Neural-network predictions for materials that may not exist

We ran ML-DFT (r2SCAN) on the (101) face of monoclinic SrCrSeO6 [C2, no. 5] and found that its surface energy is 0.7 J/m2.

When a Si_Se center in trigonal ScSiSe3 [P-31m, no. 162] is calculated with ML-DD-RSH-CAM (remark: further charges may be stable), the transition level above valence band (0/-1) is 1.7 eV.

We ran ML-r2SCAN+rVV10 on monoclinic IrO2(O2)·4H2O [C2/c, no. 15] (remark: without LO-TO splitting) and found that its highest zone-center phonon frequency is 3574 cm-1.

When the (31-1) surface of BaSrMg3Sn4 [C2/m] is calculated with ML-DFT-PBEsol, the surface energy is 0.6 J/m2.

When ZrCr2 on Si(110) is calculated with ML-r2SCAN with HSE06 band edges (remark: this method failed a lab check), the electron barrier is 0.4 eV.

When MgTe2O5(110) (Pbcn) contacted by MnGa(101) (P4/mmm), fit 2 is calculated with ML-r2SCAN+rVV10 with HSE06 band edges (remark: this method failed a lab check), the electron barrier is 1.8 eV.

When a neutral V_N center in monoclinic C2HCsN8 [Pc, no. 7] (N-rich) is calculated with ML-DFT (r2SCAN), the formation energy is 0.4 eV.

When monoclinic HS2IrO8 [P2_1/c, no. 14] is calculated with ML-r2SCAN+rVV10, the mean electron effective mass is 4 m_e.

When amorphous SiO2/HfO2 with an oxide layer of 75% Y and 25% Ta is calculated with ML-DFT (r2SCAN) (remark: a learned potential made the glass; this method failed a lab check; the HfO2 is largely crystalline), the threshold shift is -0.28 V.

When a TiCr2 contact on diamond(111) is calculated with ML-r2SCAN with HSE06 band edges (remark: this method failed a lab check), the electron barrier is 4.0 eV.

We ran ML-r2SCAN+rVV10 on a learned potential's paths on Tl diffusing interstitially in monoclinic TlHg5Cl11 [C2/m, no. 12] (ion charge: 1, path: the easiest) and found that its migration barrier is 0.8 eV.

We ran ML-DFT (r2SCAN) on an Al3Y gate electrode on amorphous HfSiO4 (remark: a learned potential made the glass) and found that its unrelaxed work of separation is 1.6 J/m².

We ran ML-DFT (r2SCAN) on Al with Re in solid solution (800 K) and found that its free energy of segregation to grain boundaries is -0.3 eV.

We ran an ML model of a dielectric-dependent hybrid + spin-orbit coupling on β-In0.25Ga1.75O3/β-AlIn0.25Ga0.75O3 on β-AlGaO3(010) (remark: this method failed a lab check) and found that its electron barrier from the first layer into the second is 0.9 eV.

We ran ML-r2SCAN+D3 on Si26Sb12Se34S28 glass (remark: a learned potential made the glass) and found that its formation energy is -0.4 eV/atom.

We ran ML-r2SCAN+U on the strontium–iron anti-site defect pair in monoclinic Sr2FeWO6 [P2_1/c, no. 14] (charge: 0) and found that its energy to exchange two nearby atoms is 2.2 eV.